Machine-learning estimates, not calculations

NiSi₂(110)/Ni₂Si(100) interface
functional: ML-r²SCAN+rVV10
work of separation W_sep: 3.1 J/m²

ZrTe(101̄1)/Ti₃Ge(101) interface
functional: ML-r²SCAN+rVV10
work of separation W_sep: 3 J/m²

AgLaOS(001)/PbZrO₃(001) interface
functional: ML-r²SCAN+rVV10
work of separation W_sep: 1.3 J/m²

NiB(010)/ZnSe(110) interface
functional: ML-r²SCAN+rVV10
remark: this method failed a lab check: work of separation
work of separation W_sep: 0.8 J/m²

P3121 Te(10-10) on P63/mmc InGaO3(0001)
functional: ML-r²SCAN+rVV10
work of separation W_sep: 0.3 J/m²

TaRu(101)/Y₂BiO₂(101) interface
functional: ML-r²SCAN+rVV10
work of separation W_sep: 2.3 J/m²

BaPd(010)/CsCl(110) interface
functional: ML-r²SCAN+rVV10
remark: this method failed a lab check: work of separation
work of separation W_sep: 0.3 J/m²

TaN-terminated Ta₂N(112̄1)–Au(111) interface
functional: ML-r²SCAN+rVV10
remark: this method has passed no lab check, and failed one on pairs that react
work of separation W_sep: 3.1 J/m²

P3121 IrGe4(10-11) on I-42m Cu2CdSiTe4(001)
functional: ML-r²SCAN+rVV10
remark: this method failed a lab check: work of separation
work of separation W_sep: 0.8 J/m²

Cu₂HgSiS₄(110)/LuVO₄(110) interface
functional: ML-r²SCAN+rVV10
work of separation W_sep: 0.5 J/m²

TaSi₂(101̄1)/Sb(011̄5) interface
functional: ML-r²SCAN+rVV10
work of separation W_sep: 1.5 J/m²

Pm-3m ScPd3(100) on Pnma ZrPtGe(001)
functional: ML-r²SCAN+rVV10
work of separation W_sep: 3.4 J/m²

PtSe₂(0001)/GaP(110) interface
functional: ML-r²SCAN+rVV10
remark: this method failed a lab check: work of separation
work of separation W_sep: 0.3 J/m²

Ru₅Si₃(110)/LaZn₅(101̄0) interface
functional: ML-r²SCAN+rVV10
work of separation W_sep: 3.6 J/m²

Pnma PtGe(001) on Pm-3m Ba3SnO(100)
functional: ML-r²SCAN+rVV10
work of separation W_sep: 1.8 J/m²

Zr₂InN(0001)/Mo₅Ge₃(110) interface
functional: ML-r²SCAN+rVV10
work of separation W_sep: 3.8 J/m²